Predictions of a model fitted to DFT for known or invented materials (not calculations).

[ML-r2SCAN+rVV10] P4/mmm NbIr(101) on P63/mmc BaNiO3(11-20) (remark: this method failed a lab check): work of separation = 4.23 J/m²
[ML-r2SCAN] CdAl₁₆Mg₃O₂₈ (11̄0) surface (P1̄): surface energy = 1.54 J/m²
[ML-r2SCAN+rVV10] SnYCuTe₃ (Pnma): predicted band gap = 0.85 eV
[ML-r2SCAN with HSE06 band edges] AuPb₂/silicon (100) interface, with interfacial As (remark: this method failed a lab check): electron barrier = 0.50 eV
[ML-HSE06] ReOsAlSi2 (I4mm), (001) surface, from the bulk band edges: ionization potential = 4.33 eV
[ML-r2SCAN] La2AlRhO6 (Fm-3m): hole mass = 2.73 m_e
[ML-r2SCAN] crystalline Pt₃NbN₄ on a-HfO₂ (remark: a learned potential made the glass; this method failed a lab check): effective work function = 4.56 eV
[ML-HSE06 + spin-orbit coupling] cadmium selenide–In₀.₄₃₇₅Ga₀.₅₆₂₅As heterointerface, pseudomorphic on CdSe(001) (remark: this method failed a lab check): electron barrier from the first layer into the second = -0.17 eV
[ML-r2SCAN] BiTlLi₂O₄ (I4̄2m): mean electron effective mass = 0.72 electron masses
[ML-r2SCAN] Ra₂BO₃Br (P1): bulk modulus = 42.2 GPa
[ML-r2SCAN+rVV10] BiTlTe₂ (011̄8) surface (R3̄m), from the bulk band edges: ionization potential = 4.69 eV
[ML-r2SCAN+rVV10] BaMgO2 (Pnma), (101) surface, from the bulk band edges: ionization potential = 3.66 eV
[ML-r2SCAN] amorphous Y-Al-Mg-O-N (cation ratio Y:Al:Mg = 43:40:17, N/(N+O) = 0.17) (remark: a learned potential made the glass): formation energy = -2.95 eV/atom
[ML-r2SCAN] Mn₃Ni₂Te₆As₄Pd₂₁ (R3m): plasma frequency = 2.72 eV
[ML-r2SCAN+rVV10 on a learned potential's paths] CdNa₂GeS₄ (I4̄), Naᵢ migration, ion charge: 1, path: the easiest: migration barrier = 0.20 eV
[ML-r2SCAN+rVV10] C8H12BClN4Se2Zn (P-1): formation energy = -0.18 eV per atom
[ML-r2SCAN] Bi₂Gd₂C₅O₁₁ (R3m), temperature: 300: mean lattice thermal conductivity with one isotope of each element at 300 K by the Boltzmann equation in r2SCAN = 1.13 W/(m K)
[ML-HSE06] RaBePO₄F (Cc): predicted band gap = 7.71 eV
[ML-r2SCAN] Sc5BiSb4 (R-3m): formation energy = -1.06 eV per atom
[ML-r2SCAN] W₃Ag on a-Al₂O₃ (remark: a learned potential made the glass; this method failed a lab check): effective work function = 4.06 eV
[ML-r2SCAN] Pd₂Fe₁₁Mg₃Y₄ (110) surface (F4̄3m): work function = 3.49 eV
[ML-r2SCAN+rVV10 with HSE06 band edges] film of platinum manganese (101) on BaHfN₂ (001), fit 2 (remark: this method failed a lab check): electron barrier = 1.51 eV
[ML-r2SCAN+rVV10] Zn₂Cd₂GaNi₂Te₄Pd (Pmmm): bulk modulus = 74 GPa
[ML-r2SCAN] Ba5InN4 (P63/mmc), (21-30) surface: work function = 2.06 eV
[ML-r2SCAN+rVV10] Nb₂ZnTe₄ (F4̄3m), Zn_Nb–Nb_Zn double antisite, charge: 0: energy to exchange two nearby atoms = 2.33 eV
[ML-r2SCAN] (Sm,Ga)Ox-inserted amorphous SiO₂/HfO₂ (inserted cations: 75% Sm, 25% Ga) (remark: a learned potential made the glass; this method failed a lab check; the HfO2 is largely crystalline): threshold shift = -0.390 V
[ML-r2SCAN] AgYCa₂S₄ (P1̄): formation energy = -1.98 eV per atom
[ML-HSE06] PaNaTe₂Cl (P2₁/m): predicted band gap = 2.11 eV
[ML-r2SCAN with HSE06 band edges] ZnCN₂ (R3̄m), Ge on the Zn site (Ge_Zn) (remark: further charges may be stable): transition level above valence band (+1/0) = 1.66 eV
[ML-r2SCAN+rVV10] Zr₃PoCl₇ (P3m1): predicted band gap = 0.52 eV
[ML-HSE06] KLiO (Pnma), (001) surface, from the bulk band edges: ionization potential = 2.92 eV
[ML-r2SCAN+U+rVV10] Ni₅Co₂Mg₂₄O₃₁ (I4/m): predicted band gap = 3.36 eV